# Values estimated by a neural network for known or invented materials (not first-principles results)

| Compound | Symmetry | Theory | Energy of formation [eV per atom] |
|---|---|---|---|
| AlLaBa2O5 | No. 11 | ML-DFT-r2SCAN | -3.27 |